ML-r²SCAN predicts that the (100) surface of LuAgSe2 (C2/m) has an ionization potential of 5.7 eV.